Predictions of a model fitted to DFT for real and hypothetical materials.

ML-r²SCAN run on Sc2MnPt5B2 in Fmm2, orthorhombic finished: estimated band gap = 0.00 eV
ML-r²SCAN run on MgHg8 in C2/m, monoclinic finished: estimated band gap = 0.00 eV
ML-r²SCAN run on Sr2TaO4F in P-1 finished: estimated band gap = 4.79 eV
ML-r²SCAN run on SrSc3Te6 in C2/m finished: estimated band gap = 0.00 eV
ML-r²SCAN run on La4CoAg2In in R-3m, rhombohedral finished: estimated band gap = 0.00 eV
ML-r²SCAN run on Y3Sn15Pt13Rh8 in R-3m, rhombohedral finished: estimated band gap = 0.00 eV
ML-r²SCAN run on AgInGa2 in P21/m, monoclinic finished: estimated band gap = 0.00 eV
ML-r²SCAN+rVV10 run on PbIn2PaCl8 in P2/m, monoclinic finished: estimated band gap = 1.12 eV
ML-r²SCAN run on CoNi2Pt6 in P-1 finished: estimated band gap = 0.00 eV
ML-r²SCAN+U+rVV10 run on La2BeCu3O7 in P-1, triclinic finished: estimated band gap = 1.23 eV
ML-r²SCAN+rVV10 run on Sr3Sn4Sb4As2 in P-3m1 finished: estimated band gap = 0.00 eV
ML-r²SCAN run on Mn2PtCo in F-43m, cubic finished: estimated band gap = 0.00 eV
ML-r²SCAN+rVV10 run on SrCeBr6 in C2/c, monoclinic finished: estimated band gap = 1.29 eV
ML-r²SCAN+rVV10 run on CuPdCl6 in I-4c2, tetragonal finished: estimated band gap = 0.27 eV
ML-r²SCAN+rVV10 run on Te8H21NO3Se in P-1 finished: estimated band gap = 1.43 eV
ML-r²SCAN run on YPdZn2Rh in P-6c2 finished: estimated band gap = 0.00 eV